# Estimates from a network trained on simulations for known or invented materials

- Sr5Ti2N6 [C2/c, #15], (11-1) face, from the bulk band edges: ML-r²SCAN ionization energy 2.3 eV
- double perovskite Ca2LuSbO6, (10-1) face, from the bulk band edges: ML-HSE ionization energy 7.2 eV
- RbYbP4O12 [P21/c], (10-1) surface, from the bulk band edges: ML-HSE ionization energy 9.0 eV
- distrontium diborate [P-1, #2], (11-1) face, from the bulk band edges: ML-r²SCAN ionization energy 5.5 eV
- Ba2LaAg5S6 [C2/m, #12], (31-1) face, from the bulk band edges: ML-r2SCAN+rVV10 ionization energy 4.8 eV
- RbLiS2O7 [P-1, #2], (001) face, from the bulk band edges: ML-HSE ionization energy 8.4 eV
- Ca2TeS [R-3m], (10-14) surface, from the bulk band edges: ML-HSE ionization energy 4.6 eV
- γ-gadolinium(III) hydride, (0001) face, from the bulk band edges: ML-HSE ionization energy 4.8 eV
- Li4MgPoO6 [C2, #5], (111) face, from the bulk band edges: ML-HSE ionization energy 7.2 eV
- BaMgSi [Pnma, #62], (001) face, from the bulk band edges: ML-HSE ionization energy 1.8 eV
- Ag5(VO4)Te [P4/nmm, #129], (102) face, from the bulk band edges: ML-r²SCAN ionization energy 5.3 eV
- In3Co3TeW2O18 [P3121, #152], (10-11) face, from the bulk band edges: ML-r2SCAN+U ionization energy 7.7 eV
- AgSrBS3 [Pnma, #62], (010) face, from the bulk band edges: ML-r²SCAN ionization energy 5.4 eV
- Cs2AgBi [Cmcm, #63], (023) face, from the bulk band edges: ML-HSE ionization energy 2.6 eV
- Mg2NiO3 [P63/mmc, #194], (11-22) face, from the bulk band edges: ML-HSE ionization energy 5.8 eV
- NaCoTaO4 [Pbcn, #60], (021) face, from the bulk band edges: ML-HSE ionization energy 6.2 eV
- CsPO2Se [P-1, #2], (100) face, from the bulk band edges: ML-r2SCAN+rVV10 ionization energy 5.6 eV
- CsSnCl3 [Pm-3m], (210) surface, from the bulk band edges: ML-HSE ionization energy 4.3 eV
- V2O3 [Pnma], (010) surface, from the bulk band edges: ML-r2SCAN+U ionization energy 5.4 eV
- AgBiCuSbS4 [Pmn21, #31], (100) face, from the bulk band edges: ML-r2SCAN+rVV10 ionization energy 5.1 eV
- RaMo(PO4)2 [P-1], (110) surface, from the bulk band edges: ML-r2SCAN+U ionization energy 6.2 eV
- Ra2La2Se3S2 [I4/m, #87], (110) face, from the bulk band edges: ML-r²SCAN ionization energy 4.8 eV
- RhP2 [P21/c], (100) surface, from the bulk band edges: ML-HSE ionization energy 5.5 eV
- Ba3(BO3)As [P63/mmc], (10-11) surface, from the bulk band edges: ML-r²SCAN ionization energy 2.5 eV